Pm-3n Nb3Sn(110) on Pm-3m Sr3SnO(100) | ML-r2SCAN+rVV10 (remark: this method failed a lab check) | work of separation: 2.21 J/m²